Machine-learning estimates, not calculations

TaRu(111) (P4/mmm)/Ni3Sn4(001) (C2/m) junction by estimated r²SCAN+rVV10 → work of separation per unit area 3.43 J/m2
Im-3m W(110) on P63/mmc Ti(0001) by estimated r²SCAN+rVV10 → work of separation per unit area 5.82 J/m2
Mo2N(001) (I41/amd)/TaN(10-10) (P-62m) junction by estimated r²SCAN+rVV10 → work of separation per unit area 3.64 J/m2
Fe4N(111) (Pm-3m)/V(110) (Im-3m) junction by estimated r²SCAN+rVV10 → work of separation per unit area 5.61 J/m2
I4/m Ta4N5(001) on C2/m NbAs2(20-1) by estimated r²SCAN+rVV10 → work of separation per unit area 1.74 J/m2
K(110) (Im-3m)/CaMg2As2(0001) (P-3m1) junction by estimated r²SCAN+rVV10 (remark: this method failed a lab check: work of separation) → work of separation per unit area 0.34 J/m2
BiO2(100) (C2/c)/CdCN2(01-12) (R-3m) junction by estimated r²SCAN+rVV10 → work of separation per unit area 0.46 J/m2
RuO2(110) (P42/mnm)/MgTe2O5(110) (Pbcn) junction by estimated r²SCAN+rVV10 (remark: this method failed a lab check: work of separation) → work of separation per unit area 0.75 J/m2
ZrH2(101) (I4/mmm)/Nb4N5(100) (I4/m) junction by estimated r²SCAN+rVV10 → work of separation per unit area 2.21 J/m2
Au(110) (Fm-3m)/TiB2(10-12) (P6/mmm) junction by estimated r²SCAN+rVV10 → work of separation per unit area 3.47 J/m2
KO(110) (Cmce)/SrF2(110) (Fm-3m) junction by estimated r²SCAN+rVV10 → work of separation per unit area 0.51 J/m2
P6422 TaSi2(0001) on Fm-3m Na2Se(111) by estimated r²SCAN+rVV10 (remark: this method failed a lab check: work of separation) → work of separation per unit area 1.03 J/m2
Ti3SiC2(0001) (P63/mmc)/SrSn(010) (Cmcm) junction by estimated r²SCAN+rVV10 → work of separation per unit area 1.73 J/m2
BaTiSi3O9(0001) (P-6c2)/Si(111) (Fd-3m) junction by estimated r²SCAN+rVV10 → work of separation per unit area 2.51 J/m2
MoO2(101) (P42/mnm)/LiPd(10-10) (P-6m2) junction by estimated r²SCAN+rVV10 → work of separation per unit area 2.27 J/m2
BaSrTi2O6(100) (I4mm) [perovskite (110)]/GdGaO3(001) (Pnma) junction by estimated r²SCAN+rVV10 → work of separation per unit area 3.1 J/m2
Fd-3m LiZn(111) on I4/mmm Dy2O2Te(101) by estimated r²SCAN+rVV10 (remark: this method failed a lab check: work of separation) → work of separation per unit area 1.06 J/m2
Y5Si3(0001) (P63/mcm)/InTe(111) (Fm-3m) junction by estimated r²SCAN+rVV10 → work of separation per unit area 2.22 J/m2
MgCu2(100) (Fd-3m)/NbSe2(0001) (P63/mmc) junction by estimated r²SCAN+rVV10 → work of separation per unit area 1.55 J/m2
P-4m2 InGaSb2(100) [zincblende (110)] on P43212 Cu2S(100) by estimated r²SCAN+rVV10 → work of separation per unit area 0.39 J/m2
TiTc(100) (Pm-3m)/AuBr(001) (P42/ncm) junction by estimated r²SCAN+rVV10 (remark: this method failed a lab check: work of separation) → work of separation per unit area 2.36 J/m2
Pt(100) (Fm-3m)/Mg2GeO4(110) (Fd-3m) junction by estimated r²SCAN+rVV10 (remark: this method failed a lab check: work of separation) → work of separation per unit area 1.9 J/m2
Cu6Sn5(001) (C2/c)/MgGeN2(010) (Pna21) junction by estimated r²SCAN+rVV10 (remark: this method failed a lab check: work of separation) → work of separation per unit area 1.36 J/m2
Fd-3m YPt2(100) on Pm-3n Nb3Sn(110) by estimated r²SCAN+rVV10 → work of separation per unit area 3.93 J/m2